Values estimated by a neural network for known or invented materials (not calculations).

We ran ML-r²SCAN with HSE06 band edges on C on As's site in Sr2Be2As3 [C2/m] (remark: further charges may be stable) and found that its charge-state transition level (−/0) under the CBM is 0.74 eV.
When the point defect V_S in GeAl2S4 [P4/nnc, tetragonal] is calculated with ML-DD-RSH-CAM (remark: further charges may be stable), the charge-state transition level (−/0) under the CBM is 0.88 eV.
We ran ML-DFT-HSE06 on the point defect W_Nb in Mg4Nb2O9 [P-3c1, trigonal] (remark: further charges may be stable) and found that its charge-state transition level (−/0) under the CBM is 0.78 eV.
When F on O's site in Ba2GeO4 [P21/c] is calculated with ML-DFT-HSE06 (remark: further charges may be stable), the charge-state transition level (−/0) under the CBM is 2.03 eV.
When the point defect N_O in La2O2(SO4) [C2/c, monoclinic] is calculated with ML-r²SCAN with HSE06 band edges (remark: further charges may be stable), the charge-state transition level (−/0) under the CBM is 4.87 eV.
We ran ML-DD-RSH-CAM on the point defect V_Al in Be3Al2SiS8 [P-4, tetragonal] (remark: further charges may be stable) and found that its charge-state transition level (−/0) under the CBM is 2.46 eV.
When the point defect O_i in Ag3NbO4 [P-43m, cubic] is calculated with ML-DFT-HSE06 (remark: further charges may be stable), the charge-state transition level (−/0) under the CBM is 0.94 eV.
We ran ML-r²SCAN with HSE06 band edges on Li on Ca's site in Ca2Sn [Pnma] (remark: further charges may be stable) and found that its charge-state transition level (−/0) under the CBM is 0.38 eV.